Estimates for ideal, clean interfaces

Q: What does ML-r2SCAN+rVV10 give for I41/a CaWO4(001) on R-3c Fe2O3(01-12)?
A: The ideal work of separation is 1.5 J/m2.

Task: estimate the ML-r2SCAN+rVV10 result for the cubic gallium phosphide (111)A/trigonal CaMg2Sb2 (0001) interface.
Answer: ideal work of separation 1.08 J/m2

Q: What does ML-r2SCAN+rVV10 give for the cubic titanium carbide (100)/β-W (100) interface?
A: The ideal work of separation is 4.49 J/m2.

Q: What does ML-r2SCAN+rVV10 give for the β′-TaRu (101)/tetragonal palladium sulfide (001) interface (remark: this method failed a lab check: work of separation)?
A: The ideal work of separation is 3.37 J/m2.

Task: estimate the ML-r2SCAN+rVV10 result for the half-Heusler lithium zinc nitride (110)/trigonal ThCu2P2 (0001) interface.
Answer: ideal work of separation 1.32 J/m2

Q: What does ML-r2SCAN+rVV10 give for the tetragonal cobalt distannide (110)/fcc platinum (100) interface?
A: The ideal work of separation is 3.61 J/m2.

Q: What does ML-r2SCAN+rVV10 give for the cubic LaMg (100)/hexagonal zinc (0001) interface?
A: The ideal work of separation is 2.24 J/m2.

Task: estimate the ML-r2SCAN+rVV10 result for Ru(0001) on Mo-ended Mo3Si(110) (A15 structure) (remark: this method has passed no lab check, and failed one on pairs that react).
Answer: ideal work of separation 5.22 J/m2

Task: estimate the ML-r2SCAN+rVV10 result for Cmcm ZrSi2(010) on I41/a CaZnF4(101) (remark: this method failed a lab check: work of separation).
Answer: ideal work of separation 1.82 J/m2

Task: estimate the ML-r2SCAN+rVV10 result for Pm-3m VTc(110) on Pnma Ba3GeO(010) (remark: this method failed a lab check: work of separation).
Answer: ideal work of separation 1.43 J/m2

Task: estimate the ML-r2SCAN+rVV10 result for the orthorhombic IrGe (011)/orthorhombic disilicon dinitride oxide (100) interface (remark: this method failed a lab check: work of separation).
Answer: ideal work of separation 1.92 J/m2

Q: What does ML-r2SCAN+rVV10 give for the orthorhombic BaSiN2 (010)/CaFe2O4-type strontium indate (001) interface?
A: The ideal work of separation is 0.78 J/m2.

Task: estimate the ML-r2SCAN+rVV10 result for P3121 BaZnO2(01-12) on P63/mmc InGaO3(11-20).
Answer: ideal work of separation 1.78 J/m2

Task: estimate the ML-r2SCAN+rVV10 result for Fm-3m HfN(100) on P63/mmc NiAs(10-11).
Answer: ideal work of separation 2.51 J/m2

Q: What does ML-r2SCAN+rVV10 give for beryllium (0001) on alumina (01−12) (corundum structure) (remark: this method failed a lab check: a work of adhesion's change between two substrates)?
A: The ideal work of separation is 1.19 J/m2.

Task: estimate the ML-r2SCAN+rVV10 result for the cubic LaMg (110)/orthorhombic cobalt digermanide (201) interface.
Answer: ideal work of separation 2.6 J/m2

Task: estimate the ML-r2SCAN+rVV10 result for Mg(0001) on YB6(111) (calcium hexaboride structure) (remark: this method has passed no lab check, and failed one on pairs that react).
Answer: ideal work of separation 1.19 J/m2

Task: estimate the ML-r2SCAN+rVV10 result for the fcc nickel (100)/Ruddlesden-Popper Ba2ZrS4 (101) interface (remark: this method failed a lab check: work of separation).
Answer: ideal work of separation 1.38 J/m2

Task: estimate the ML-r2SCAN+rVV10 result for the orthorhombic Ru2Si (001)/tetragonal Hf3Ge2 (111) interface.
Answer: ideal work of separation 4.26 J/m2

Q: What does ML-r2SCAN+rVV10 give for the hexagonal SrPd5 (10-10)/tetragonal platinum(II) sulfide (101) interface (remark: this method failed a lab check: work of separation)?
A: The ideal work of separation is 2.03 J/m2.

Q: What does ML-r2SCAN+rVV10 give for the tetragonal iron platinum (100)/fcc gold (111) interface?
A: The ideal work of separation is 3.21 J/m2.

Task: estimate the ML-r2SCAN+rVV10 result for the trigonal SrMg2Sb2 (0001)/cubic gallium arsenide (100) interface.
Answer: ideal work of separation 0.88 J/m2

Q: What does ML-r2SCAN+rVV10 give for I4/mmm TiH2(112) on I4/mmm OsAl2(001) (remark: this method failed a lab check: work of separation)?
A: The ideal work of separation is 2.3 J/m2.

Q: What does ML-r2SCAN+rVV10 give for the cubic LaRh2 (111)/tetragonal Ti5Se4 (100) interface?
A: The ideal work of separation is 1.82 J/m2.